Estimates, from a fitted model

# ML-estimated highest zone-center phonon frequency [meV]; ML-estimated Debye temperature [kelvin]; ML-estimated melting point [kelvin]; ML-estimated thermal conductivity [W/(m K)]; ML-estimated bulk modulus [GPa]
Hf-Sc compound Hf0.8Sc0.2 is 19.1 239 2097 18.3 90
FeO4SeF is 120 398 954 3.54 54
K2ZrMo3O12 [C2/c] is 119 287 1259 2.20 38
ErNaGeO4 is 101 400 1709 3.59 90
Ba2Ge4PbO12 is 110 355 1505 1.76 90
MoSnO3 is 88.2 310 1207 4.18 53
rhodium iron oxide Rh1.3Fe0.7O3 is 81.2 441 1657 9.6 210
Bi2Ni4O9 is 78.2 373 1530 4.37 160
Ge12Te is 34.1 291 860 10.8 58
magnesium palladium oxide MgPdO2 is 78.2 515 1890 25.0 150
cerium platinum germanide CePtGe3 [P6_3/mmc] is 30.6 251 1463 12.9 100
FeAgAs is 30.6 240 1074 4.34 90
scandium samarium palladium oxide ScSmPd0.18O2.82 is 83.1 483 2300 2.24 170
rubidium molybdenum chloride Rb2MoCl6 is 44.0 162 808 1.02 15
LiCrNbO4F is 102 543 1755 2.57 120
IrCaNaS3F is 56.7 261 1219 1.65 54